crystal	method	remark	predicted Tauc gap [eV]
a-Ge₂₆Si₁₇Te₇Se₅₀	ML-r2SCAN with HSE06's shift	a learned potential made the glass; this method failed a lab check	1.3
a-W₀.₅₃Hf₀.₄₇O₂.₂₀₃N₀.₂₁₈	ML-r2SCAN with HSE06's shift	a learned potential made the glass; this method failed a lab check	3.8
amorphous Hf51Zn29Mg20 oxide	ML-r2SCAN with HSE06's shift	a learned potential made the glass; this method failed a lab check	4.8
amorphous 55GeO₂·45TiO₂	ML-r2SCAN with HSE06's shift	a learned potential made the glass; this method failed a lab check	4.5
amorphous Hf41Zr30Ba29 oxide	ML-r2SCAN with HSE06's shift	a learned potential made the glass; this method failed a lab check	5.4
amorphous Zr80Hf13Si7 oxynitride with 7% N	ML-r2SCAN with HSE06's shift	a learned potential made the glass; this method failed a lab check	4.3
amorphous 68.4SrO·31.6Ta₂O₅	ML-r2SCAN with HSE06's shift	a learned potential made the glass; this method failed a lab check	5.2
amorphous Si55Ta24Zn21 oxide	ML-r2SCAN with HSE06's shift	a learned potential made the glass; this method failed a lab check	5.2
amorphous 96Al₂O₃·4Ta₂O₅	ML-r2SCAN with HSE06's shift	a learned potential made the glass; this method failed a lab check	5.5
a-Nb₀.₈₆La₀.₁₄O₁.₂₈N₀.₇₂	ML-r2SCAN with HSE06's shift	a learned potential made the glass; this method failed a lab check	3.1
a-Si₀.₈₆La₀.₁₄O₀.₃₂₁N₁.₀₇₃	ML-r2SCAN with HSE06's shift	a learned potential made the glass; this method failed a lab check	4.5
a-P₀.₅₈Hf₀.₄₂O₁.₅N₀.₅₂₇	ML-r2SCAN with HSE06's shift	a learned potential made the glass; this method failed a lab check	4.6
a-As₃₈Te₅₂Se₁₀	ML-r2SCAN with HSE06's shift	a learned potential made the glass; this method failed a lab check	0.8
a-Ag₉Ge₁₀Te₆₆S₁₅	ML-r2SCAN with HSE06's shift	a learned potential made the glass; this method failed a lab check	0.5
a-Ge₂₈As₃₀Se₄₂	ML-r2SCAN with HSE06's shift	a learned potential made the glass; this method failed a lab check	1.1
amorphous As31Ti12Te57	ML-r2SCAN with HSE06's shift	a learned potential made the glass; this method failed a lab check	0.8
amorphous 90.6SiO₂·4.2Al₂O₃·5.2TiO₂	ML-r2SCAN with HSE06's shift	a learned potential made the glass; this method failed a lab check	5.0
amorphous Al55Si25Hf11Cu9 oxide	ML-r2SCAN with HSE06's shift	a learned potential made the glass; this method failed a lab check	5.1
a-Si₀.₆₆Al₀.₃₄O₀.₇₁₅N₀.₇₄₄	ML-r2SCAN with HSE06's shift	a learned potential made the glass; this method failed a lab check	5.1
amorphous 38.9Al₂O₃·61.1TiO₂	ML-r2SCAN with HSE06's shift	a learned potential made the glass; this method failed a lab check	4.2
amorphous Ho55Si39Zr6 oxide	ML-r2SCAN with HSE06's shift	a learned potential made the glass; this method failed a lab check	5.8
a-Si₅₇P₄Se₃₉	ML-r2SCAN with HSE06's shift	a learned potential made the glass; this method failed a lab check	1.7
amorphous 37.9Al₂O₃·57.1SiO₂·5Ta₂O₅	ML-r2SCAN with HSE06's shift	a learned potential made the glass; this method failed a lab check	5.7
amorphous Ag23Si58La19	ML-r2SCAN with HSE06's shift	a learned potential made the glass; this method failed a lab check	1.7